Estimates, from a fitted model

compound | ML-estimated formation enthalpy [eV/atom]
Ba4GeCl2O5, -2.88
Ca(AlH4)2, -0.22
P2S5, -0.24
Rb7Zn3Br12Cl, -1.79
rhombohedral Ni3TeSe6 (R3, No. 146), -0.29
ZrBr4 (P2/c), -1.58
NbP6, -0.34
VOs, -0.25